Values estimated by a neural network for known or invented materials (not calculations):

We ran ML-r2SCAN on orthorhombic Th2Al4Hg2Te8S5 (Pmn2_1) and found that its hole-polaron mass m_pol is 1.06 m_e.